These calculated values have been blurred a little, so none is exact.

With the approximate DFT-HSE06 functional, the association energy for neutral pair from neutral constituents (positive = bound) for the tantalum-silicon pair (TaHf–SiHf) in HfZrO4 (No. 7, an ordered alloy) works out to about 0.2 eV.
Within approximate DFT-HSE06, the energy barrier for migration within the (0 0 1) plane for vacancy-mediated aluminum diffusion on the silicon sublattice in SiC (No. 186, 4H, singly negative, unpaired electrons: 2) comes to 5.41 eV.
For a hexagonal NbN(10-10)/RbNdSe2(10-14) stack (remark: this method failed a lab check: a barrier's change between two metals on one substrate; 4f levels left out), we find the approximate r²SCAN+rVV10 with HSE06 band edges hole injection barrier to be about 0.04 eV.
For Si on Y's site in cubic Y2O3 (Ia-3), we find the approximate DFT-HSE06 (−/+) defect level above the top of the valence band to be 4.38 eV.
This section concerns a Σ3(112) grain boundary in W with F in hole 1 and Si in hole 3 and S for its tight atom, in a 3-fold cell, whose segregation energy per defect in approximate r²SCAN (Ansatz, on a learned potential's structure, coarse mesh) is about 0.0 eV.
Property: barrier height for electrons going from HfSSe to Mo0.5W0.5S2; system: the Mo0.5W0.5S2/HfSSe vdW heterojunction; approximate r²SCAN+rVV10 with HSE06 band edges value: about 0.60 eV.
